Predictions of a model fitted to DFT for possibly hypothetical materials

According to ML-r2SCAN+rVV10, BaBi3 (space group C2/m) has an RMS Fermi velocity of 6.10 ×10⁵ m/s.
At the ML-r2SCAN level, La6NiIr2 (space group P2_1/c) shows a minimum plasma energy ħω_p of 1.74 eV.
At the ML-r2SCAN+U shifted to the HSE06 gap level, MoGaMn4O8 (space group I-4) shows a long-wavelength birefringence of 0.039.
According to ML-r2SCAN, Ti5FeZn4 (space group P4/mmm) has a ρλ of 22.7 ×10⁻¹⁶ Ω m².